# Approximate values from a learned model for real and hypothetical materials (not first-principles results)

Within ML-r2SCAN meta-GGA, monoclinic Ra2NaLiPuTcF14 in C2/c, monoclinic is found to have a splitting between the lowest CB and the next like-spin CB of 0.01 eV.

monoclinic Mo2Sb3 in C2/m, monoclinic was studied in ML-r2SCAN meta-GGA, where its mean atomic volume equals 21.3 Å³ per atom.

monoclinic Zn5CrFeAu7 in P2_1/c, monoclinic was studied in ML-r2SCAN meta-GGA, where its average acoustic velocity equals 1.64 km/s.

Within ML-r2SCAN meta-GGA, hexagonal Sc3Ru2PtSn3 in P-62m, hexagonal (remark: probably metallic, and in good metals electrons carry most of the heat) is found to have a minimal lattice thermal conductivity (k_min) of 0.740 W/(m·K).

Within ML-r2SCAN meta-GGA, rhombohedral Hf5C3Pt2 in R-3m, rhombohedral is found to have an A^U of 0.34.

Ir6AuSb4 in P-6m2 was studied in ML-r2SCAN meta-GGA, where its D(EF) equals 0.402 per eV per atom.

trigonal Nb2Al15Ni in P-31m, trigonal was studied in ML-r2SCAN meta-GGA, where its DOS spin polarization at EF equals 0 %.

orthorhombic Sr2La2O5 in Ima2, orthorhombic was studied in ML-HSE06 hybrid DFT, where its predicted Eg (direct) equals 4.45 eV.

Within ML-r2SCAN meta-GGA, monoclinic Rb2Cu6Te3P2Se4S6 in C2/m, monoclinic is found to have a maximum phonon wavenumber of 543 1/cm.

Within ML-r²SCAN+rVV10, monoclinic K3RbTl2Bi6Cl24 in P2_1, monoclinic is found to have a ΔE(VB1–VB2) of 0.035 eV.

olivine-type LiScSiO4 was studied in ML-r2SCAN meta-GGA, where its phonon free energy Fph(298 K) equals 65 meV per atom.

Within ML-r2SCAN meta-GGA, triclinic SrLaGe2Ru2 in P-1, triclinic is found to have an elastic constant C13 of 36 GPa.